Formula  Symmetry  Functional  Refraction index
SbTeBr  Pmmn  ML-HSE06  3.6
YNTiO5  C2/c  ML-HSE06  2.0
CaFe4Bi4P2O17  P3m1  ML-r²SCAN+U and HSE06  2.2
Mn3OF8  Cc  ML-r²SCAN+U and HSE06  1.8
BaMnHg2Ge3Se8  P1  ML-HSE06  2.7
NdCu3Mo2O11  P-1  ML-r²SCAN+U and HSE06  2.1
Re2O3Cl7  P2_1/c  ML-r2SCAN  1.9
Yb4MgAl4Ga3Se8S8  P1  ML-r²SCAN and r²SCAN+rVV10  2.5